Estimates for ideal, clean interfaces

Fd-3m LaNi₂(111)/Pm-3m LaZn(100) junction / estimated r2SCAN+rVV10 / work of interfacial separation: 2.4 J/m²
P63/mmc CrSb(0001) on I4/mmm In(101) / estimated r2SCAN+rVV10 / work of interfacial separation: 1.6 J/m²
Pm-3m lanthanum tristannide (111)/Fm-3m barium telluride (100) junction / estimated r2SCAN+rVV10 (remark: this method failed a lab check: work of separation) / work of interfacial separation: 0.5 J/m²
Im-3m molybdenum(100)/P6₃/mmc titanium monoselenide (10-10) junction / estimated r2SCAN+rVV10 / work of interfacial separation: 3.1 J/m²
Fm-3m Cu(100) on Pm-3m AuZn(100) / estimated r2SCAN+rVV10 / work of interfacial separation: 3 J/m²
Fm-3m ScB12(110) on P21 HfZrO4(001) [ferroelectric hafnia (100)] / estimated r2SCAN+rVV10 (remark: this method failed a lab check: work of separation) / work of interfacial separation: 2.5 J/m²
Pm-3m YPt₃(100)/I4/mmm diplatinum silicide (112) junction / estimated r2SCAN+rVV10 / work of interfacial separation: 3.4 J/m²
Pm-3m TiRu(111)/Pbcn bismuth vanadate (010) junction / estimated r2SCAN+rVV10 (remark: this method failed a lab check: work of separation) / work of interfacial separation: 2.5 J/m²
Fm-3m holmium monosulfide (100)/Pm-3m HoTl(111) junction / estimated r2SCAN+rVV10 / work of interfacial separation: 1.3 J/m²
Fm-3m lanthanum monoselenide (100)/Pa-3 palladium diarsenide (100) junction / estimated r2SCAN+rVV10 / work of interfacial separation: 2.1 J/m²
interface between cadmium(0001) and VSi-terminated A15-type trivanadium silicide (001) / estimated r2SCAN+rVV10 (remark: this method has passed no lab check, and failed one on pairs that react) / work of separation (WoS): 2.1 J/m²
Pd(111) on BaF2(111) (fluorite structure) / estimated r2SCAN+rVV10 (remark: this method failed a lab check: a work of adhesion's change between two substrates) / work of separation (WoS): 0.7 J/m²